Estimated by a model fitted to DFT

Q: What does estimated r2SCAN+rVV10 give for a film of Ga(001) [Cmce] on AlAs(110) [F-43m] (remark: this method failed a lab check: work of separation)?
A: The work of separation (WoS) is 0.91 J/m2.

Q: What does estimated r2SCAN+rVV10 give for a film of LaH2(111) [Fm-3m] on PtSn(10-10) [P63/mmc]?
A: The work of separation (WoS) is 1.5 J/m2.

Q: What does estimated r2SCAN+rVV10 give for Pm-3m PrB6(111) on P21/m ZrTe3(001)?
A: The work of separation (WoS) is 0.54 J/m2.

Task: estimate the estimated r2SCAN+rVV10 result for Pnma TiSi(001) on C2/m NbTe2(20-1).
Answer: work of separation (WoS) 1.4 J/m2